# Machine-learning estimates (not calculations)

Na2Zn3Fe3Sn2F19 (C2221) by ML-r2SCAN+U => max. phononic bandgap width 7 cm⁻¹
YGa3P4 (P2/c) by ML-r2SCAN meta-GGA => max. phononic bandgap width 12 cm⁻¹
SrNiFeF6 (P-31c) by ML-r2SCAN+U => max. phononic bandgap width 11 cm⁻¹
CuBiF6 (R-3) by ML-r2SCAN+U => max. phononic bandgap width 23 cm⁻¹